These calculated values have been blurred a little, so none is exact

compound & space group & system & theory & remark & result \\
\hline
corundum (Al2O3) & - & complex of a H_i interstitial and an extra, interstitial O atom & approximate HSE06 & the host may rearrange around H_i–O_i(-3) & (-1/-3) level measured from the valence band maximum 6.51 eV \\
α-quartz SiO2 & - & nearest-neighbour pair of a single C atom replacing O and a vacancy on the O sublattice & approximate HSE06 & the host may rearrange around C_O–v_O(+4); C_O–v_O(+4) may not be converged; C_O–v_O(+2) has rearranged away from the named sites; the host may rearrange around C_O–v_O(+2); a lower state of C_O–v_O(+2) may be missing; C_O–v_O(+2) may not be converged & ε(+4/+2) − E_V 0.41 eV \\
β-Si3N4 & - & Ge_Si-V_Si complex & approximate HSE06 & Ge_Si–v_Si(-4) may not be converged; Ge_Si–v_Si can rearrange into a lower defect & transition level above valence band (-2/-4) 3.32 eV \\
wurtzite GaN & P63mc & substitutional Sc on the Ga site immediately neighbouring the Fe_Ga substitutional defect & approximate HSE06 & - & thermodynamic charge transition level (0/-1) from the valence band 2.79 eV \\
m-ZrO2 & - & La at a site normally held by Zr next to Mg on the Zr sublattice & approximate HSE06 & the host may rearrange around La_Zr–Mg_Zr(+1); a lower state of La_Zr–Mg_Zr(+1) may be missing; the host may rearrange around La_Zr–Mg_Zr(0) & transition level above valence band (+1/0) 1 eV \\
4H-SiC & - & B atom occupying a Si site beside a B atom occupying a C site & approximate HSE06 & - & ε(0/-1) above the valence band maximum 1.86 eV \\
o-HfO2 & Pca21 & substitutional Zr on the Hf site in the first coordination shell of Mg on the Hf sublattice & approximate HSE06 & - & position of the 0/-2 level above the VBM 1.86 eV \\
wurtzite AlN & - & B_Al-Ca_Al pair & approximate HSE06 & - & E(0/-1) − E_VBM 1.58 eV \\
Hf0.5Zr0.5O2 in hafnia's polar orthorhombic form, with Hf and Zr in alternate (001) planes & - & complex of N in place of one O atom and substitutional Y on the Zr sublattice & approximate HSE06 & the host may rearrange around N_O–Y_Zr(+6); N_O–Y_Zr(+6) may not be converged; the host may rearrange around N_O–Y_Zr(+4); N_O–Y_Zr(+4) may not be converged & +6/+4 level, VBM-referenced 1.21 eV \\
tetragonal GeO2 & - & Ge vacancy & approximate HSE06 & v_Ge(-4) may not be converged; v_Ge can rearrange into a lower defect & transition level for -3/-4 relative to the VBM 2.04 eV \\